Estimated by a model fitted to DFT

crystal	space group	case	theory	remark	result
hexagonal boron nitride	-	defect pair of F incorporated on the N sublattice and Mn incorporated on the B sublattice	ML-HSE06	shallow levels aren't counted	(0/−1) charge transition level above the VBM 4.33 eV
hexagonal SiC (carborundum)	No. 186	diffusion of the Bi_C-Vac_C complex, 4H, 1- charge state	ML-predicted HSE06	-	migration barrier 4.95 eV
sphalerite (zinc(II) sulfide)	-	defect pair of Nb incorporated on the Zn sublattice and N at an interstitial site	surrogate HSE06	-	E_bind (Nb_Zn^{+1} + N_i^{0} ⇌ (Nb_Zn–N_i)^{+1}, positive = bound) 0.52 eV
hexagonal GaN (gallium mononitride)	No. 186	diffusion of the Te_N-Vac_N complex, wurtzite, neutral charge state	surrogate r2SCAN	-	migration barrier 4.5 eV
β-Ga2O3	C2/m	Zn on Ga's site next to interstitial F	surrogate HSE06	shallow levels aren't counted	(+1/0) charge transition level above the VBM 0.51 eV
wurtzite AlN	P63mc	Ge on Al's site next to N on Al's site	estimated HSE06	-	E_bind (p-type limit, E_F = E_v, positive = bound) -0.88 eV
monoclinic zirconium oxide	No. 14	defect pair of I incorporated on the O sublattice and N incorporated on the O sublattice	ML-estimated HSE06	shallow levels aren't counted	(+6/+5) charge transition level above the VBM 0.82 eV
wurtzite BeO	P63mc	In on Be's site next to Ta on Be's site	estimated HSE06	-	E_bind (In_Be^{+1} + Ta_Be^{+1} ⇌ (In_Be–Ta_Be)^{+2}, positive = bound) -0.35 eV
zinc blende indium monophosphide	No. 216	defect pair of Fe incorporated on the In sublattice and antisite P on the In sublattice	ML-HSE06	-	E_bind (n-type limit, E_F = E_c, positive = bound) 0.19 eV
InGaZnO4	P2/m	Li on Zn's site next to Mg on Ga's site, an ordered alloy	ML-HSE06	-	E_bind (Li_Zn^{-1} + Mg_Ga^{-1} ⇌ (Li_Zn–Mg_Ga)^{-2}, positive = bound) -0.41 eV
bixbyite indium sesquioxide	-	defect pair of Al incorporated on the In sublattice and Fe incorporated on the In sublattice	surrogate HSE06	shallow levels aren't counted	(+2/+1) charge transition level above the VBM 0.27 eV
diamond cubic elemental silicon	-	defect pair of a substitutional Ag atom and a substitutional B atom	ML-HSE06	-	E_bind (neutral pair from neutral constituents, positive = bound) 0.8 eV